Machine-learned estimates follow: all values approximate what the named method would give, and none is a calculation or measurement. Some random noise has been added.

For a complex of an extra Cr atom between lattice sites and the Fe_Si substitutional defect at nearest-neighbour separation in SiGe (F-43m), the pair dissociation energy (energy needed to split the neutral pair into isolated neutral defects) expected from ML-estimated HSE06 is 2.4 eV.
The value we adopt for the ML-estimated HSE06 binding energy of the added interstitial of germanium containing W at an interstitial site attached to a vacancy decorated with four As on adjacent substitutional sites (remark: all defects neutral) is about 2.0 eV.
ML-estimated HSE06 predicts the pairing energy (isolated neutral defects minus neutral pair, positive if bound) for the Ru-on-Ge substitution as a nearest neighbour of a single Ru atom replacing Ge in SiGe, ordered as zinc blende (the real alloy is random) to be 0.6 eV.
The ML-estimated HSE06 prediction for the binding energy of a single Pd interstitial with the Y_Ge substitutional defect as its nearest neighbour in SiGe, ordered as zinc blende (the real alloy is random) (remark: all defects neutral) is 2.2 eV.
The trapping energy (energy released when the neutral cluster binds one more neutral interstitial) that ML-estimated HSE06 assigns to Si (Fd-3m) containing vanadium at an interstitial site attached to a cluster of three Bi substituted next to a vacancy is about 1.7 eV.
ML-estimated HSE06 predicts the neutral-pair binding energy (positive when the pair is more stable than its separate neutral parts) for a pair of adjacent defects in silicon comprising an extra H atom between lattice sites and substitutional Ti to be about 1.4 eV.
